Output of a DFT surrogate.

Within ML-r²SCAN, amorphous Hf57In25Zr18 oxynitride with 26% N (remark: a learned potential made the glass) is found to have a DC dielectric constant of 22.6.
Within an ML model of the study of a defect (r²SCAN, against HSE06's band edges), Br at an interstitial site in kesterite SnBeCu2Se4 (remark: further charges may be stable) is found to have a ΔEf of the defect at midgap under optimal growth conditions for its formation of 3.38 eV.
orthorhombic InAc3Te2 in No. 71 was studied in ML-r²SCAN, where its electron-phonon resistivity at 300 K equals 42.0 μΩ cm.
hexagonal Ru5Au2 in No. 194 was studied in ML-r²SCAN, where its average linear thermal expansion coefficient at 300 K equals 9.8 10⁻⁶/K.
a CuGaSe2(110)/cubic CdS(110) stack was studied in ML-r²SCAN+rVV10 (remark: this method failed a lab check), where its W_sep equals 0.94 J m-2.
CdGaSbS in Pmn21 was studied in ML-r²SCAN+rVV10, where its predicted band gap equals 0.71 eV.
Within ML-r²SCAN, orthorhombic ScLaSe2S in No. 62 is found to have a formation enthalpy of -2.25 eV atom⁻¹.
Within ML-HSE, orthorhombic Be4GeSi in No. 65 is found to have a predicted band gap of 0.00 eV.
tetragonal In7MnZr16 in No. 139 was studied in ML-r²SCAN, where its elastic shear modulus equals 44.6 GPa.
Ru at infinite dilution in face-centered cubic Li was studied in ML-r²SCAN, where its solution energy referenced to the solute's elemental chemical potential equals 0.64 eV.
Within ML-r²SCAN, tetragonal Ga9Zn3AlZr48Mg3 in No. 123 is found to have a formation enthalpy of -0.21 eV atom⁻¹.
tetragonal ZnMgSe2 in No. 115 was studied in ML-r²SCAN (remark: without LO-TO splitting), where its highest Γ-point phonon frequency equals 300 cm⁻¹.
Within ML-r²SCAN, hexagonal W3Sn4Nb14La2 in No. 189 is found to have a formation enthalpy of -0.11 eV atom⁻¹.
monoclinic Sc6Ba5O14 in No. 14 (temperature: 300 K) was studied in ML-r²SCAN, where its κL (isotopically pure) equals 1.58 W m⁻¹ K⁻¹.
Within ML-HSE06+SOC, the In0.375Al0.625P0.9375Sb0.0625–GaAs heterointerface on a (001) GaAs substrate (remark: this method failed a lab check) is found to have a barrier height for holes going from In0.375Al0.625P0.9375Sb0.0625 to GaAs of -0.54 eV.
Within ML-HSE, BiTi7W16O64 in R3 is found to have a predicted band gap of 1.58 eV.
A (010)-oriented surface of orthorhombic Ta2NiO6 in No. 60 was studied in ML-r²SCAN+U, where its surface energy per unit area equals 1.30 J m-2.
The (20-1) surface of Ca3ScAlSiS8 in P21/m was studied in ML-r²SCAN, where its surface energy per unit area equals 0.55 J m-2.
Within ML-r²SCAN, CeRh2Ge2 in I4/mmm is found to have an elastic shear modulus of 70 GPa.
orthorhombic Rb3BAs2 in No. 71 was studied in ML-r²SCAN (remark: without LO-TO splitting), where its highest Γ-point phonon frequency equals 1048 cm⁻¹.
K2Co(SeO4)2·6H2O Tutton's salt was studied in ML-r²SCAN+U, where its elastic shear modulus equals 10.7 GPa.
I on Se's site in Mg2Hg3Se5 in I-4m2 (in the growth that favours it most) was studied in ML-r²SCAN with HSE06 band edges (remark: further charges may be stable), where its formation energy for EF in the middle of the band gap equals 0.12 eV.
Within ML-r²SCAN, tetragonal Zn5PtLa in No. 123 is found to have a free-carrier plasma frequency of 4.96 eV.
a-SiO2-Al2O3-SrO (28.2 mol% SrO and 17.6 mol% Al2O3, balance SiO2) was studied in an ML model of a learned potential, where its density ρ equals 2.99 g/cc.